Rough figures, taken from calculations and perturbed at random

approximate HSE06 gives one H atom in an interstitial position with the N_i defect as its nearest neighbour in monoclinic HfO2 (remark: H_i–N_i can rearrange into a lower defect; N_i can rearrange into a lower defect) a binding energy (positive if they attract) (H_i(+1) + N_i(+3) → H_i–N_i(+4)) of -0.5 eV.

approximate HSE06 predicts that a single Si atom replacing Hf with the Hf vacancy as its nearest neighbour in HfZrO4 (space group Pc) (an ordered alloy) (remark: the host may rearrange around Si_Hf–v_Hf(0); v_Hf(0) can rearrange into a lower defect; the host may rearrange around v_Hf(0); v_Hf can rearrange into a lower defect) has a binding energy of the pair in charge state 0 of 1.58 eV.

approximate HSE06 gives a single Mo vacancy as a nearest neighbour of an empty Mo lattice site in molybdenite (MoS2) (space group P63/mmc) (remark: v_Mo–v_Mo can rearrange into a lower defect) a stabilization energy of the pair in v_Mo(-1) + v_Mo(-1) → v_Mo–v_Mo(-2) of 2.28 eV.

approximate HSE06 gives the V_O-V_O complex in hexagonal La2O3 a complex binding energy for total charge +2 of -0.06 eV.

approximate HSE06 predicts that substitutional Mg on the Ga sublattice next to interstitial Li in zinc-blende GaAs has a binding energy for E_F pinned at the valence band's top of 0.22 eV.

approximate HSE06 gives the Mg_In substitutional defect as a nearest neighbour of the N_O substitutional defect in cubic In2O3 a binding energy (positive if they attract) (Mg_In(-1) + N_O(+2) → Mg_In–N_O(+1)) of 1.82 eV.

approximate HSE06 predicts that O occupying one N site adjacent to the O_i defect in β-Si3N4 has a binding energy of the pair in charge state 0 of 2.24 eV.

approximate HSE06 gives Fe substituting for Ga adjacent to a single Be atom replacing Ga in wurtzite GaN a binding energy of the -1 complex of -0.2 eV.

approximate HSE06 gives Sn on Ga's site next to interstitial F in InGaZnO4 (space group P2/m) (an ordered alloy) (remark: F_i can rearrange into a lower defect) a binding energy with the Fermi level at the valence band's top of 0.21 eV.

approximate HSE06 gives Y occupying one Zr site with the Ca-on-Zr substitution as its nearest neighbour in monoclinic ZrO2 (space group P21/c) (remark: the host may rearrange around Ca_Zr–Y_Zr(0); the host may rearrange around Ca_Zr(0)) a pair binding energy (Ca_Zr(0) + Y_Zr(0) → Ca_Zr–Y_Zr(0)) of 1.22 eV.

approximate HSE06 predicts that a complex of Ti at a site normally held by Al and La substituting for Al at nearest-neighbour separation in α-Al2O3 has a binding energy (positive if they attract) (Fermi level at the valence band's top) of -0.49 eV.

approximate HSE06 predicts that a nearest-neighbor pair of the Se vacancy and Cl replacing a Se atom in 2H-WSe2 has an energy released by the reaction Cl_Se(+1) + v_Se(0) → Cl_Se–v_Se(+1) of 0.04 eV.

approximate HSE06 gives the B_Si-Fe_i complex in c-Si a binding energy of the pair in charge state 0 of 0.94 eV.

approximate HSE06 predicts that the Mg_Si-P_C complex in 4H-SiC has a binding energy (positive if they attract) (Mg_Si(+1) + P_C(+1) → Mg_Si–P_C(+2)) of -0.01 eV.

approximate HSE06 gives the first-neighbour pair formed by Sn on the Ge sublattice and interstitial O in diamond-cubic Ge (space group Fd-3m) a binding energy for E_F pinned at the conduction band's bottom of -0.3 eV.

approximate HSE06 gives an interstitial H atom and B occupying one Si site on neighbouring sites in hafnon, HfSiO4 a binding energy with the Fermi level at the valence band's top of 0.3 eV.